Estimated by a model fitted to DFT

{"formula": "CoSi2", "sg": "Fm-3m", "case": "Pd hopping via vacancies, fluorite-type, on Si's site, paired with a vacancy of Si", "xc": "ML-r2SCAN", "migration energy [eV]": 1.83}